Surrogate-model predictions

1. β-Si3N4, extra Li atom between lattice sites as a nearest neighbour of substitutional As on the Si site: ML-predicted HSE06 binding energy when E_F lies at the conduction band's bottom 0.88 eV
2. monoclinic HfO2, nearest-neighbor pair of a F_i interstitial and Re replacing a Hf atom: ML-estimated HSE06 (remark: shallow levels aren't counted) transition level above valence band (-1/-2) 5.02 eV
3. GaN (P63mc), migration of interstitial Sr, wurtzite, charge +2: surrogate r2SCAN migration energy 1.22 eV
4. fluorite CaF2, Te at a site normally held by F directly beside one K atom in place of a host Ca atom: ML-HSE06 binding energy when E_F lies at the conduction band's bottom 0.02 eV
5. β-Ga2O3, substitutional Ba on the Ga site and interstitial Mn on neighbouring sites: estimated HSE06 charge-neutral pair binding energy 2.99 eV
6. α-Al2O3, nearest-neighbour configuration of a single Li interstitial and an interstitial Li atom: estimated HSE06 (remark: shallow levels aren't counted) ε(+2/0) above the valence band maximum 6.73 eV
7. Sc2O3 (Ia-3), migration of interstitial Ta, bixbyite, charge +2: ML-r2SCAN migration barrier 2.27 eV
8. zinc-blende ZnSe, Ru atom at an interstitial site, q = 0: surrogate HSE06 migration barrier 0.92 eV
9. 4H-SiC (P63mc), complex of phosphorus at a silicon site and a silicon vacancy: ML-predicted HSE06 (remark: shallow levels aren't counted) ε(+1/0) above the valence band maximum 0.66 eV
10. InGaZnO4 (P2/m), Na on In's site next to interstitial Li, an ordered alloy: ML-estimated HSE06 pair binding energy (Na_In(-1) + Li_i(+1) → Na_In–Li_i(0)) 0.76 eV
11. GaSb (F-43m), +2 state of interstitial Mn, zinc-blende: ML-r2SCAN migration energy 0.55 eV
12. bulk 2H-MoS2, Re-on-Mo substitution as a nearest neighbour of an interstitial Cr atom: surrogate HSE06 (remark: shallow levels aren't counted) +1/0 level relative to the VBM 1.34 eV
13. monoclinic ZrO2 (P21/c), interstitial F next to a Li_i interstitial: ML-predicted HSE06 binding energy, neutral complex from neutral partners 4.41 eV
14. TiSi2, Bi_Si–V_Si pair, C54: ML-r2SCAN migration barrier 1.49 eV
15. In0.5Ga0.5As, with In and Ga in alternate (001) planes (the real alloy is mostly random), C in place of one As atom next to Ta substituting for Ga: ML-predicted HSE06 binding energy associated with C_As(-1) + Ta_Ga(+2) → C_As–Ta_Ga(+1) 0.72 eV
16. wurtzite ZnO, substitutional C on the Zn sublattice diffusing with a Zn vacancy, q = 0: ML-predicted r2SCAN activation energy for migration 2.56 eV